Crystal	Method	Remark	Static dielectric constant
amorphous Nb83H17 at 2.167 g/cm³	ML-r²SCAN	a learned potential made the glass	16.6
tin-germanium-tellurium-selenium glass (2 at.% Sn, 9 at.% Ge, 2 at.% Te and 87 at.% Se)	ML-r²SCAN	a learned potential made the glass	8.8
amorphous Si45Al31B24 oxide	ML-r²SCAN	a learned potential made the glass	4.60
amorphous As40Sb2Te48S10	ML-r²SCAN	a learned potential made the glass	23.6
amorphous Ta oxynitride with 61% N	ML-r²SCAN	a learned potential made the glass	26.5
B$_{21}$Si$_{18.6}$O$_{43.5}$N$_{16.9}$ glass	ML-r²SCAN	a learned potential made the glass	4.28
amorphous Al58Si34Hf8 oxynitride with 15% N	ML-r²SCAN	a learned potential made the glass	8.2
amorphous Si63K21Na16 oxide	ML-r²SCAN	a learned potential made the glass	5.63
amorphous As22Ge28Sn50	ML-r²SCAN	a learned potential made the glass	27.9
P$_{26.4}$B$_{6.2}$O$_{51.9}$N$_{15.5}$ glass	ML-r²SCAN	a learned potential made the glass	5.03
Y$_{25.6}$Si$_{12}$O$_{62.4}$ glass	ML-r²SCAN	a learned potential made the glass	13.8
indium-silicon-tellurium-selenium glass (12 at.% In, 36 at.% Si, 31 at.% Te and 21 at.% Se)	ML-r²SCAN	a learned potential made the glass	12.5
Bi$_{13.2}$Nb$_{10.8}$Zr$_{9.8}$O$_{66.3}$ glass	ML-r²SCAN	a learned potential made the glass	25.8
amorphous Al58B42 oxynitride with 27% N	ML-r²SCAN	a learned potential made the glass	7.22
Zn$_{25.3}$Zr$_{7.2}$Te$_{7.2}$Al$_{2.5}$O$_{57.8}$ glass	ML-r²SCAN	a learned potential made the glass	15.8
Zn$_{15.3}$Sn$_{13.7}$B$_{11.3}$O$_{59.7}$ glass	ML-r²SCAN	a learned potential made the glass	11.7
SiCN:H glass (30 at.% Si, 6 at.% C, 28 at.% N and 36 at.% H, mass density 2.342 g cm⁻³)	ML-r²SCAN	a learned potential made the glass	6.59
SiB$_{1.618}$C$_{0.324}$ glass (mass density 2.234 g cm⁻³)	ML-r²SCAN	a learned potential made the glass	18.7
titanium-antimony-selenium glass (7 at.% Ti, 40 at.% Sb and 53 at.% Se)	ML-r²SCAN	a learned potential made the glass	27.3
amorphous Hf56Zr34La10 oxynitride with 18% N	ML-r²SCAN	a learned potential made the glass	23.5
Si$_{19.2}$La$_{17}$O$_{63.8}$ glass	ML-r²SCAN	a learned potential made the glass	13.3
84.1MgO–13.3TeO₂–2.6In₂O₃ glass (mol%)	ML-r²SCAN	a learned potential made the glass	11.6
amorphous Ge23Si7S70	ML-r²SCAN	a learned potential made the glass	5.42
Si$_{13.1}$In$_{12.8}$Sn$_{7.1}$Hf$_{2.5}$O$_{64.5}$ glass	ML-r²SCAN	a learned potential made the glass	10.8
amorphous Ti60Sb40 oxide	ML-r²SCAN	a learned potential made the glass	21.6
Zr$_{29.6}$Bi$_{4.4}$O$_{65.9}$ glass	ML-r²SCAN	a learned potential made the glass	25.0
La$_{15.4}$B$_{11.3}$Si$_{9.6}$Zr$_{5.4}$O$_{35}$N$_{23.3}$ glass	ML-r²SCAN	a learned potential made the glass	17.1
Zr$_{19.8}$La$_{16.2}$O$_{64}$ glass	ML-r²SCAN	a learned potential made the glass	24.7
Al$_{15.4}$Ti$_{8.3}$Hf$_{7.2}$Si$_5$O$_{64.1}$ glass	ML-r²SCAN	a learned potential made the glass	12.7
Al$_{23.9}$Y$_{17}$Sr$_5$O$_{29.8}$N$_{24.4}$ glass	ML-r²SCAN	a learned potential made the glass	14.4
amorphous Sb22Sn4Se74	ML-r²SCAN	a learned potential made the glass	19.6
amorphous Y85Hf15 oxide	ML-r²SCAN	a learned potential made the glass	18.8